* CuVAsO6 (Cmc2_1), at 300 K: ML-r2SCAN+U isotopically pure lattice thermal conductivity 6 W m-1 K-1
* K4Hf2Al2Se9 (P1): ML-r2SCAN+rVV10 isotope-pure κph at T = 300 K, averaged over directions (BTE, r2SCAN) 0.5 W m-1 K-1
* Cs2LiCuTe2 (Ibam), at 300 K: ML-r2SCAN+rVV10 isotopically pure lattice thermal conductivity 1.0 W m-1 K-1
* Rb3MnS3 (P2_1/c), at 300 K: ML-r2SCAN+rVV10 isotopically pure lattice thermal conductivity 0.6 W m-1 K-1
* MgSr2Te3 (P-3m1), at 300 K: ML-r2SCAN+rVV10 isotopically pure lattice thermal conductivity 2.3 W m-1 K-1
* CoInSe (P213), at 300 K: ML-r²SCAN isotopically pure lattice thermal conductivity 4 W m-1 K-1
* K2TiBr6 (potassium hexabromotitanate(IV)) (P2_1/c), at 300 K: ML-r2SCAN+rVV10 isotopically pure lattice thermal conductivity 0.4 W m-1 K-1
* Ca5OS4 (I-4m2): ML-r²SCAN isotope-pure κph at T = 300 K, averaged over directions (BTE, r2SCAN) 6 W m-1 K-1